Surrogate-model predictions

ML-predicted DFT-HSE06 predicts that Si on In's site next to interstitial vanadium (V, which isn't a vacancy) in zinc-blende InP (F-43m) (remark: shallow levels aren't counted) has a transition level above valence band (+1/0) of 1.28 eV.
ML-DFT-HSE06 gives a Cu interstitial defect adjacent to a C substitutional on O in α-quartz GeO2 (remark: shallow levels aren't counted) a transition level above valence band (+4/+3) of 0.58 eV.
ML-estimated DFT-HSE06 gives F on O's site next to Ni on Hf's site in HfO2 (Pca21) (remark: shallow levels aren't counted) a transition level above valence band (+1/0) of 1.36 eV.
ML-predicted DFT-HSE06 predicts that F on C's site next to interstitial O in C (Fd-3m) (remark: shallow levels aren't counted) has a transition level above valence band (0/-1) of 2.98 eV.
ML-predicted DFT-HSE06 gives a Li interstitial defect adjacent to a C substitutional on O in monoclinic ZrO2 (remark: shallow levels aren't counted) a transition level above valence band (+1/-1) of 2.73 eV.
ML-DFT-HSE06 predicts that N on O's site next to a vacancy of Si in alpha-quartz SiO2 (P3221) (remark: shallow levels aren't counted) has a transition level above valence band (-1/-3) of 5.39 eV.
ML-predicted DFT-HSE06 predicts that Y on Ga's site next to interstitial C in wurtzite GaN (P63mc) (remark: shallow levels aren't counted) has a transition level above valence band (+2/+1) of 1.18 eV.
surrogate DFT-HSE06 predicts that Si on W's site next to interstitial K in 2H-WSe2 (P63/mmc) (remark: shallow levels aren't counted) has a transition level above valence band (0/-1) of 0.31 eV.
ML-DFT-HSE06 predicts that Ga on Sr's site next to interstitial N in tetragonal SrTiO3 (I4/mcm) (remark: shallow levels aren't counted) has a transition level above valence band (+1/0) of 2.11 eV.
estimated DFT-HSE06 gives a Mg substitutional on Zr adjacent to a Mg substitutional on Si in zircon-type ZrSiO4 (remark: shallow levels aren't counted) a transition level above valence band (0/-1) of 1.25 eV.
ML-predicted DFT-HSE06 predicts that a Fe interstitial defect adjacent to a Ca substitutional on Ti in rutile (TiO2) (remark: shallow levels aren't counted) has a transition level above valence band (-1/-2) of 3.25 eV.
estimated DFT-HSE06 gives a Se substitutional on Si adjacent to a Se substitutional on C in 3C-SiC (remark: shallow levels aren't counted) a transition level above valence band (+2/+1) of 1.74 eV.
estimated DFT-HSE06 gives a Zn substitutional on Al adjacent to a C substitutional on N in wurtzite AlN (P6_3mc, hexagonal) (remark: shallow levels aren't counted) a transition level above valence band (-1/-2) of 2.9 eV.
surrogate DFT-HSE06 gives a La substitutional on Ga adjacent to a C substitutional on O in monoclinic Ga2O3 (remark: shallow levels aren't counted) a transition level above valence band (+1/0) of 2.87 eV.
ML-DFT-HSE06 gives an Al-site vacancy adjacent to a Fe substitutional on Al in corundum (Al2O3) (remark: shallow levels aren't counted) a transition level above valence band (+2/+1) of 0.61 eV.
ML-estimated DFT-HSE06 predicts that interstitial Cu next to interstitial Li in diamond cubic Si (Fd-3m) (remark: shallow levels aren't counted) has a transition level above valence band (+2/+1) of 0.6 eV.